compound, symmetry, method, result
PtYAs2, Cmcm, "an ML model of the bands' velocities (r2SCAN, with PBEsol's spin-orbit correction)", plasma energy in r2SCAN 4.57 eV
Ti2CuPdW2, P4/nmm, ML-r²SCAN, plasma frequency 3.99 eV
Sr2In12Ag5, R-3m, ML-r²SCAN, plasma frequency 4.37 eV
CuZrAu2Sb2, P-3m1, ML-r²SCAN, plasma frequency 3.94 eV
Pd3Ag4Nb2Zr4Ba7, Cm, ML-r²SCAN, plasma frequency 1.74 eV
Pd5Mn, C2/m, ML-r²SCAN, plasma frequency 4.47 eV
ZnCu3Mg2, P63/mmc, ML-r²SCAN, plasma frequency 6.22 eV
AgY2Ge3, Cm, ML-r²SCAN, plasma frequency 3.28 eV
Al2Zr4S, C2/m, ML-r2SCAN+rVV10, plasma frequency 3.38 eV
Co6NbTe4, P4/mmm, ML-r²SCAN, plasma frequency 2.37 eV
MgLa2Ba6, P-6m2, ML-r²SCAN, plasma frequency 1.22 eV
AuCo2Y6, Immm, ML-r²SCAN, plasma frequency 1.47 eV
TiNiZn2, F-43m, ML-r²SCAN, plasma frequency 2.85 eV
Pd2RhMg4, Cmmm, ML-r²SCAN, plasma frequency 5.08 eV
Pb4Be3Th5Y, Cm, ML-r²SCAN, plasma frequency 1.85 eV
RhAu3Er2, P4/mmm, ML-r²SCAN, plasma frequency 4.40 eV
TiIr3O8, Immm, ML-r²SCAN, plasma frequency 2.30 eV
NiTi2Sb, P21/m, ML-r²SCAN, plasma frequency 2.41 eV
FeInTe2As3P3, C2/m, ML-r2SCAN+rVV10, plasma frequency 1.24 eV
Al2Ni6Er3, Im-3m, ML-r²SCAN, plasma frequency 2.22 eV
Hf2Si, I4/mcm, ML-r²SCAN, plasma frequency 3.64 eV
Ru3Mn, Pmmn, ML-r²SCAN, plasma frequency 3.68 eV
CrCo3B2, P6/mmm, ML-r²SCAN, plasma frequency 3.34 eV
Cu6Y5, Cmmm, ML-r²SCAN, plasma frequency 3.54 eV